Values estimated by a neural network for materials that may not exist (not simulated directly):

Formula, Space group, Functional, Phonon free energy at 1000 K [meV atom⁻¹]
CuAl2-type Zr2Fe, -, ML-DFT (r2SCAN), -435
Bi3InSe6, R3m, ML-r2SCAN+rVV10, -516